{"compound": "Zr2Ti6HCN", "space_group": "#6", "method": "ML-r²SCAN", "highest plasma frequency ω_p in any direction [eV]": 2.99}
{"compound": "CaGa9Ni3", "space_group": "#189", "method": "ML-r²SCAN", "highest plasma frequency ω_p in any direction [eV]": 5.30}
{"compound": "Al2YZn3", "space_group": "#164", "method": "ML-r²SCAN", "highest plasma frequency ω_p in any direction [eV]": 5.12}
{"compound": "AuCu10Te7Zn2", "space_group": "#51", "method": "ML-r²SCAN", "highest plasma frequency ω_p in any direction [eV]": 3.41}
{"compound": "Ba2MgGe4Ga3", "space_group": "P-4m2", "method": "ML-r²SCAN", "highest plasma frequency ω_p in any direction [eV]": 5.93}
{"compound": "La2C", "space_group": "R-3m", "method": "ML-r2SCAN+rVV10", "highest plasma frequency ω_p in any direction [eV]": 3.50}
{"compound": "As4Cu4Hf3", "space_group": "#71", "method": "ML-r²SCAN", "highest plasma frequency ω_p in any direction [eV]": 4.16}
{"compound": "SrLa2Sb2", "space_group": "R3m", "method": "ML-r2SCAN+rVV10", "highest plasma frequency ω_p in any direction [eV]": 1.43}
{"compound": "Ca4NiPt3", "space_group": "#123", "method": "ML-r²SCAN", "highest plasma frequency ω_p in any direction [eV]": 3.32}
{"compound": "AgSc4Zn3", "space_group": "#166", "method": "ML-r²SCAN", "highest plasma frequency ω_p in any direction [eV]": 4.24}
{"compound": "Ba4Pt5Ta", "space_group": "#123", "method": "ML-r²SCAN", "highest plasma frequency ω_p in any direction [eV]": 4.02}
{"compound": "Fe4LaSb2", "space_group": "#136", "method": "ML-r²SCAN", "highest plasma frequency ω_p in any direction [eV]": 3.05}
{"compound": "Ge2PtSc3Sn3", "space_group": "#189", "method": "ML-r²SCAN", "highest plasma frequency ω_p in any direction [eV]": 4.03}
{"compound": "AuGaTlZr", "space_group": "#47", "method": "ML-r²SCAN", "highest plasma frequency ω_p in any direction [eV]": 5.39}
{"compound": "Ag3Cu8Mg9Sc16", "space_group": "#12", "method": "ML-r²SCAN", "highest plasma frequency ω_p in any direction [eV]": 2.61}
{"compound": "Au4GaZn2", "space_group": "#12", "method": "ML-r²SCAN", "highest plasma frequency ω_p in any direction [eV]": 7.48}
{"compound": "MnNi9P2", "space_group": "#123", "method": "ML-r²SCAN", "highest plasma frequency ω_p in any direction [eV]": 2.85}
{"compound": "Bi2CoFe3Se9", "space_group": "#83", "method": "ML-r2SCAN+rVV10", "highest plasma frequency ω_p in any direction [eV]": 1.28}
{"compound": "GeMn2Sr", "space_group": "#129", "method": "ML-r²SCAN", "highest plasma frequency ω_p in any direction [eV]": 1.33}
{"compound": "Ag8Au6Fe4Sr", "space_group": "#65", "method": "ML-r²SCAN", "highest plasma frequency ω_p in any direction [eV]": 4.19}
{"compound": "B2CPmPt2", "space_group": "#139", "method": "ML-r²SCAN", "highest plasma frequency ω_p in any direction [eV]": 5.37}
{"compound": "HfMgNZr2", "space_group": "#123", "method": "ML-r²SCAN", "highest plasma frequency ω_p in any direction [eV]": 4.02}
{"compound": "FeGa2Ir4Ti", "space_group": "#123", "method": "ML-r²SCAN", "highest plasma frequency ω_p in any direction [eV]": 3.23}
{"compound": "YSr2Cu", "space_group": "P-3", "method": "ML-r2SCAN+rVV10", "highest plasma frequency ω_p in any direction [eV]": 2.02}
{"compound": "Au8Ga2Mg", "space_group": "#12", "method": "ML-r²SCAN", "highest plasma frequency ω_p in any direction [eV]": 6.31}
{"compound": "In2SiTi5", "space_group": "#140", "method": "ML-r²SCAN", "highest plasma frequency ω_p in any direction [eV]": 2.33}
{"compound": "Ag6Al4Au4CuMgSr2", "space_group": "#6", "method": "ML-r²SCAN", "highest plasma frequency ω_p in any direction [eV]": 5.75}
{"compound": "Sr4YPd5", "space_group": "P4/mmm", "method": "ML-r²SCAN", "highest plasma frequency ω_p in any direction [eV]": 4.00}
{"compound": "SrIr2SnSb", "space_group": "P21/m", "method": "ML-r²SCAN", "highest plasma frequency ω_p in any direction [eV]": 4.25}
{"compound": "FeSc2Si2", "space_group": "#55", "method": "ML-r²SCAN", "highest plasma frequency ω_p in any direction [eV]": 1.90}
{"compound": "Sc4Nb2Si3Pd3", "space_group": "C2/c", "method": "ML-r²SCAN", "highest plasma frequency ω_p in any direction [eV]": 2.43}
{"compound": "Ni2Zn7Al12", "space_group": "P-3", "method": "ML-r²SCAN", "highest plasma frequency ω_p in any direction [eV]": 6.23}